Estimated by a model fitted to DFT

TaRu(111) [P4/mmm] with a MoN(10-11) [P63mc] overlayer by surrogate r2SCAN+rVV10 => work of separation per unit area 4.05 J/m²
ZnCl2(100) [Pna21] with a SnS2(0001) [P-3m1] overlayer by surrogate r2SCAN+rVV10 => work of separation per unit area 0.32 J/m²
NdBO3(100) [Pnma] with a Ru5Si3(010) [Pbam] overlayer by surrogate r2SCAN+rVV10 (remark: this method failed a lab check: work of separation) => work of separation per unit area 1.48 J/m²
Imm2 Cu2GeTe3(010) on P6222 TaGe2(0001) by surrogate r2SCAN+rVV10 => work of separation per unit area 1.3 J/m²
Na3P(10-10) [P63/mmc] with a Sc2C(0001) [P-3m1] overlayer by surrogate r2SCAN+rVV10 (remark: this method failed a lab check: work of separation) => work of separation per unit area 1.1 J/m²
Li(110) [Im-3m] with a Mo2N(101) [I41/amd] overlayer by surrogate r2SCAN+rVV10 => work of separation per unit area 2.56 J/m²
AgGaS2(101) [I-42d] with a Zr2Si(101) [I4/mcm] overlayer by surrogate r2SCAN+rVV10 (remark: this method failed a lab check: work of separation) => work of separation per unit area 2.4 J/m²
P6/mmm NbB2(0001) on Cmc21 Ge2ON2(110) by surrogate r2SCAN+rVV10 (remark: this method failed a lab check: work of separation) => work of separation per unit area 3.08 J/m²
Rh(111) on TaN-ended Ta2N(11−21) (ε-Fe2N structure) by surrogate r2SCAN+rVV10 (remark: this method has passed no lab check, and failed one on pairs that react) => interface separation energy 5.2 J/m²
In2O3(100) [Ia-3] with a LaN(100) [Fm-3m] overlayer by surrogate r2SCAN+rVV10 => work of separation per unit area 2.05 J/m²
Ba2BiSbO6(0001) [R-3] with a LaYO3(110) [Pnma] overlayer by surrogate r2SCAN+rVV10 => work of separation per unit area 1.82 J/m²
AgMg(110) on Y-terminated YB2(0001) (aluminium diboride type) by surrogate r2SCAN+rVV10 (remark: this method has passed no lab check, and failed one on pairs that react) => interface separation energy 1.91 J/m²
LaSn3(100) [Pm-3m] with a TaSe3(001) [P21/m] overlayer by surrogate r2SCAN+rVV10 => work of separation per unit area 1.43 J/m²
PtTe2(0001) [P-3m1] with a PtSn(10-10) [P63/mmc] overlayer by surrogate r2SCAN+rVV10 => work of separation per unit area 0.67 J/m²
YN(100) [Fm-3m] with a MgI2(0001) [P-3m1] overlayer by surrogate r2SCAN+rVV10 => work of separation per unit area 0.31 J/m²
HfO2(001) [P42/nmc] with a Nb5Si3(100) [I4/mcm] overlayer by surrogate r2SCAN+rVV10 (remark: this method failed a lab check: work of separation) => work of separation per unit area 2.07 J/m²
I4/mmm In(110) on Fm-3m PtIn2(110) by surrogate r2SCAN+rVV10 => work of separation per unit area 1.47 J/m²
CuZn(110) on B-terminated MoB2(0001) (rhombohedral MoB2 type) by surrogate r2SCAN+rVV10 (remark: this method has passed no lab check, and failed one on pairs that react) => interface separation energy 2.86 J/m²
Cmcm TiSi2(010) on I4/mmm In(110) by surrogate r2SCAN+rVV10 => work of separation per unit area 1.86 J/m²
HoTe(100) [Fm-3m] with an YSi2(001) [I41/amd] overlayer by surrogate r2SCAN+rVV10 => work of separation per unit area 1.23 J/m²
Pm-3n Nb3Sn(110) on R-3m MgCN2(11-20) by surrogate r2SCAN+rVV10 (remark: this method failed a lab check: work of separation) => work of separation per unit area 1.39 J/m²
NdAlO3(01-12) [R-3c] with a Ni2Ge(100) [Pnma] overlayer by surrogate r2SCAN+rVV10 (remark: this method failed a lab check: work of separation) => work of separation per unit area 1.49 J/m²
Cs2Se3(110) [Cmc21] with a RbTmS2(0001) [R-3m] overlayer by surrogate r2SCAN+rVV10 => work of separation per unit area 0.39 J/m²
CsCuO(100) [Cmcm] with a Sc3InN(100) [Pm-3m] overlayer by surrogate r2SCAN+rVV10 (remark: this method failed a lab check: work of separation) => work of separation per unit area 1.41 J/m²
TiS3(001) [P21/m] with a LaYO3(100) [Pnma] overlayer by surrogate r2SCAN+rVV10 => work of separation per unit area 0.58 J/m²
Sb2Te3(0001) [R-3m] with a MnIr(112) [P4/mmm] overlayer by surrogate r2SCAN+rVV10 (remark: this method failed a lab check: work of separation) => work of separation per unit area 1.75 J/m²
P4/nmm CuMnAs(100) on Fm-3m Cu(111) by surrogate r2SCAN+rVV10 => work of separation per unit area 2.61 J/m²
HfZrO4(001) [P-1] [baddeleyite (001)] with a ZnS(110) [F-43m] overlayer by surrogate r2SCAN+rVV10 => work of separation per unit area 0.7 J/m²
I4/mcm TlInSe2(100) on F-43m ZnSe(111)A by surrogate r2SCAN+rVV10 => work of separation per unit area 0.35 J/m²
PtS2(0001) [P-3m1] with an YSi2(10-11) [P6/mmm] overlayer by surrogate r2SCAN+rVV10 (remark: this method failed a lab check: work of separation) => work of separation per unit area 0.62 J/m²
P6/mmm YbSi2(10-11) on Pm-3n V3Ge(110) by surrogate r2SCAN+rVV10 => work of separation per unit area 3.67 J/m²
In(101) [I4/mmm] with a Zn(0001) [P63/mmc] overlayer by surrogate r2SCAN+rVV10 => work of separation per unit area 0.97 J/m²